# Properties predicted by machine learning

Tl₂CdGeTe₄ (I-42m, no. 121), for T = 300 K by ML-r2SCAN+rVV10 => kL (no isotope scattering) 0.38 W/mK
Sr₂CdNb₄O₈Se (P2₁/m, no. 11), temperature: 300 by ML-r2SCAN => κL (avg., isotopically pure, 300 K, r2SCAN-BTE) 7.7 W/mK
Sr₅BaTe₆ (C2/m, no. 12), for T = 300 K by ML-r2SCAN+rVV10 => kL (no isotope scattering) 6.9 W/mK
CdZn₃(CN₂)₄ (C2, no. 5) by ML-r2SCAN => κL (avg., isotopically pure, 300 K, r2SCAN-BTE) 3.7 W/mK
ZnFeSi2S6 (Cm), at 300 K by ML-r2SCAN+U => kL (no isotope scattering) 4.8 W/mK
DyUIr₂O₇ (P2₁, no. 4), for T = 300 K by ML-r2SCAN => kL (no isotope scattering) 6.3 W/mK
niobium(IV) iodide (C2/m, no. 12) by ML-r2SCAN+rVV10 => κL (avg., isotopically pure, 300 K, r2SCAN-BTE) 1.36 W/mK
cadmium peroxide (C2/c, no. 15), for T = 300 K by ML-r2SCAN => kL (no isotope scattering) 8.7 W/mK
Pb₂Y(BO₃)₂Cl (P2₁/m, no. 11), for T = 300 K by ML-r2SCAN => kL (no isotope scattering) 1.30 W/mK
KAc₂AsTe₂ (P-3m1, no. 164), for T = 300 K by ML-r2SCAN+rVV10 => kL (no isotope scattering) 2.60 W/mK
LiMoO₂ (P6₃/mmc, no. 194), for T = 300 K by ML-r2SCAN => kL (no isotope scattering) 7.9 W/mK
MgAl₃SiP₅ (C222₁, no. 20), temperature: 300 by ML-r2SCAN+rVV10 => κL (avg., isotopically pure, 300 K, r2SCAN-BTE) 40 W/mK
BaZnCr₂O₈ (R-3, no. 148), for T = 300 K by ML-r2SCAN => kL (no isotope scattering) 1.89 W/mK
Sc₃BSe₆ (P-6m2, no. 187), for T = 300 K by ML-r2SCAN => kL (no isotope scattering) 3.18 W/mK
Ba₂LiNbBi₄O₁₁ (Pnma, no. 62), for T = 300 K by ML-r2SCAN => kL (no isotope scattering) 1.47 W/mK
Zn₁₀Cd₅Si₄Ge₂N₁₈ (C2/c, no. 15) by ML-r2SCAN => κL (avg., isotopically pure, 300 K, r2SCAN-BTE) 7.0 W/mK
AuSbO4 (C2/c) by ML-r2SCAN => κL (avg., isotopically pure, 300 K, r2SCAN-BTE) 12.9 W/mK
ScAlSe₃ (R3m, no. 160), temperature: 300 by ML-r2SCAN+rVV10 => κL (avg., isotopically pure, 300 K, r2SCAN-BTE) 13.0 W/mK
Li₃AsSe₂S₂ (C2, no. 5), for T = 300 K by ML-r2SCAN => kL (no isotope scattering) 2.84 W/mK
TiPtSi (F-43m), at 300 K by ML-r2SCAN => kL (no isotope scattering) 39 W/mK
Li2Sr2UO2S4 (P-1), at 300 K by ML-r2SCAN => kL (no isotope scattering) 2.01 W/mK
Co₃MnO₄ (P-43m, no. 215), for T = 300 K by ML-r2SCAN => kL (no isotope scattering) 21.8 W/mK
HfZrSn₆O₁₆ (R-3, no. 148), for T = 300 K by ML-r2SCAN => kL (no isotope scattering) 19.5 W/mK
Ba₆Ru₂NH₁₂F (P4/mnc, no. 128), for T = 300 K by ML-r2SCAN => kL (no isotope scattering) 2.28 W/mK